Crystal	Space group	System	Theory	Average electron effective mass [m_0]
YBiTiO6	P312	-	ML-r2SCAN+rVV10	0.72
Sr$_{3}$MnTa$_{4}$O$_{15}$	No. 127	-	ML-r2SCAN+U	0.69
La$_{3}$AsO$_{6}$	No. 148	-	ML-r2SCAN+U	3.0
Na$_{2}$BaSeTe	No. 11	-	ML-r2SCAN+rVV10	0.45
BaCa$_{2}$GeAs$_{4}$Se$_{7}$	No. 2	-	ML-r2SCAN+rVV10	0.57
ZnGeS₃	P2₁/c	-	ML-r2SCAN+rVV10	0.59
RaLa$_{2}$CoS$_{5}$	No. 140	-	ML-r2SCAN	2.37
HgCdTe$_{2}$	No. 33	carriers: electrons	ML-HSE06 with spin-orbit coupling where it matters, over all directions	0.062